Machine-learning estimates, not calculations

When an O vacancy defect adjacent to a substitutional Na impurity at the Hf site (Vac_O–Na_Hf) in baddeleyite-type HfO2 is calculated with ML-estimated HSE (remark: shallow levels aren't counted), the triple acceptor level (-3/-2) above Ev is 5.22 eV.

When diffusion of interstitial Sb in zinc-blende ZnTe [F-43m] (-1 charge state) is calculated with ML-r²SCAN, the migration barrier is 0.67 eV.

When a Zn vacancy defect adjacent to Zn on the Ga site (Vac_Zn–Zn_Ga) in ZnGaInO4 [P2/m] (ordered alloy structure) is calculated with ML-HSE, the E_bind (energy released on pairing) for Zn_Ga⁻¹ + Vac_Zn⁻² ⇌ (Zn_Ga-Vac_Zn)⁻³ is -0.69 eV.

When migration of the Cl_As–Vac_As pair in zinc-blende AlAs [F-43m] (-1 charge state) is calculated with ML-estimated r²SCAN, the migration barrier is 2.78 eV.

When a substitutional N impurity at the S site adjacent to a substitutional Li impurity at the Zn site (N_S–Li_Zn) in zinc-blende ZnS is calculated with surrogate HSE, the E_bind (energy released on pairing) for Li_Zn⁻¹ + N_S⁺¹ ⇌ (Li_Zn-N_S)⁰ is 1.05 eV.

When interstitial F adjacent to a substitutional Sn impurity at the Zr site (F_i–Sn_Zr) in monoclinic ZrO2 [P21/c] is calculated with ML-predicted HSE, the E_bind (energy released on pairing) for Sn_Zr⁰ + F_i⁺¹ ⇌ (Sn_Zr-F_i)⁺¹ is 0.12 eV.

When a substitutional Ta impurity at the B site adjacent to a substitutional Ag impurity at the B site (Ta_B–Ag_B) in BN [F-43m] is calculated with surrogate HSE (remark: shallow levels aren't counted), the donor level (0/+1) below Ec is 4.3 eV.

We ran ML-predicted HSE on a substitutional P impurity at the O site adjacent to a substitutional Ni impurity at the Hf site (P_O–Ni_Hf) in HfSiO4 [I41/amd] and found that its E_bind (energy released on pairing) for Ni_Hf⁻³ + P_O⁻¹ ⇌ (Ni_Hf-P_O)⁻⁴ is -0.26 eV.

We ran ML-HSE on a Ga vacancy defect adjacent to a substitutional In impurity at the Ga site (Vac_Ga–In_Ga) in wurtzite GaN (remark: shallow levels aren't counted) and found that its double acceptor level (-2/-1) below Ec is 1.35 eV.

When a substitutional Sn impurity at the Mg site adjacent to a substitutional B impurity at the Mg site (Sn_Mg–B_Mg) in MgO [Fm-3m] is calculated with ML-estimated HSE, the E_bind (energy released on pairing) for B_Mg⁻¹ + Sn_Mg⁰ ⇌ (B_Mg-Sn_Mg)⁻¹ is 1.89 eV.

We ran surrogate HSE on interstitial O next to interstitial Sb in zinc-blende GaSb [F-43m] and found that its E_bind (energy released on pairing) for neutral pair from neutral constituents is 0.37 eV.

When Hf on Be's site next to La on Be's site in wurtzite BeO [P63mc] is calculated with estimated HSE, the E_bind (energy released on pairing) for neutral pair from neutral constituents is 1.72 eV.